Approximate values from a learned model for possibly hypothetical materials (not simulated directly).

ML-r2SCAN+U+rVV10 shifted to the HSE06 gap run on TlLaCoCl6 [C2] finished: threshold energy for direct absorption of 1 per micrometer = 4.36 eV
ML-r2SCAN+rVV10 shifted to the HSE06 gap run on C₁₀H₉CuMo₃O₆PV [No. 2] finished: threshold energy for direct absorption of 1 per micrometer = 2.09 eV
ML-r2SCAN+rVV10 shifted to the HSE06 gap run on BAl4Sb5 [Imm2] finished: threshold energy for direct absorption of 1 per micrometer = 1.92 eV
ML-r2SCAN+rVV10 shifted to the HSE06 gap run on C₄H₂Cl₂S₃ [No. 2] finished: threshold energy for direct absorption of 1 per micrometer = 2.81 eV
ML-r2SCAN shifted to the HSE06 gap run on K2PbGeO4 [Pmmn] finished: threshold energy for direct absorption of 1 per micrometer = 4.48 eV
ML-r2SCAN shifted to the HSE06 gap run on AuSc2NpO8 [C2/m] finished: threshold energy for direct absorption of 1 per micrometer = 2.57 eV
ML-r2SCAN shifted to the HSE06 gap run on Rb₂Li₂TeS [No. 99] finished: threshold energy for direct absorption of 1 per micrometer = 3.31 eV
ML-r2SCAN shifted to the HSE06 gap run on Bi₄CaO₉ [No. 13] finished: threshold energy for direct absorption of 1 per micrometer = 2.48 eV
ML-r2SCAN shifted to the HSE06 gap run on KScO₂ [No. 194] finished: threshold energy for direct absorption of 1 per micrometer = 5.94 eV
ML-r2SCAN shifted to the HSE06 gap run on Ca3(TeO3)2Cl2 [C2] finished: threshold energy for direct absorption of 1 per micrometer = 5.15 eV
ML-r2SCAN+rVV10 shifted to the HSE06 gap run on MgAlInSe₄ [No. 69] finished: threshold energy for direct absorption of 1 per micrometer = 2.33 eV
ML-r2SCAN+rVV10 shifted to the HSE06 gap run on C11H10Cu2I2N2Bi [P-1] finished: threshold energy for direct absorption of 1 per micrometer = 2.73 eV